## zinc sulfide (110) [F-43m] on silver indium telluride (001) [I-42d], coincidence cell 2
ML-r²SCAN+rVV10 results
interface dipole: -0.12 eV

## N4CoAuP2 [Pm, monoclinic]
ML-DFT-r2SCAN results
cohesive energy: 4.43 eV/atom

## Cr2GdNaO8 [I-4m2, tetragonal]
ML-r²SCAN shifted to the HSE06 gap results
direct absorption at 589 nm: 0.0 per μm

## UPd2Cs2Se4 [C2/m, monoclinic]
ML-r²SCAN+rVV10 results
states at the Fermi level: 0.365 per eV per atom